Estimates, from a fitted model

# ML-estimated bandgap [eV]; ML-estimated thermal conductivity [W/(cm K)]; ML-estimated energy of formation [eV/atom]; ML-estimated nanoindentation hardness [GPa]; ML-estimated bulk modulus [GPa]
Eu0.95Sr0.05Cd2Sb2 is 0.51 0.0180 -0.60 1.97 41
Dy4Te2.76Se0.24S4 is 1.43 0.0143 -1.93 2.51 56
Mg1.8Cd0.2Si is 0.75 0.0390 -0.20 5.3 55
LaCo3Sb7Se2O13 is 1.76 0.0155 -1.50 3.28 53
CsYZnO3 is 4.45 0.0200 -2.64 4.99 80
ZnIn2Se2.76Te1.24 is 1.73 0.0178 -0.64 1.76 35
Cs0.08Rb1.92CuCl3Br is 1.87 0.0083 -1.61 0.94 18
SbTeRu0.4Hf0.6 is 0.20 0.0134 -0.60 3.95 80
In0.52Ga0.48As0.35P0.65 is 1.60 0.080 -0.41 5.8 74
Y1.23In0.77O3 is 4.12 0.078 -3.16 8.8 160
Cs0.3Na0.7GaS2 is 3.57 0.0151 -1.21 1.92 32
Ni0.93Fe0.07O is 3.69 0.151 -1.28 5.9 190
Cd0.2Hg0.8S is 1.17 0.0088 -0.33 0.84 54
Zn0.2Mn0.8Te (F-43m) is 1.92 0.0269 -0.53 1.35 38
Pb5Se5.3S0.7 is 0.25 0.0100 -0.45 0.57 49
orthorhombic BiOBr0.76Cl0.24 (#62) is 2.80 0.0088 -1.23 1.17 46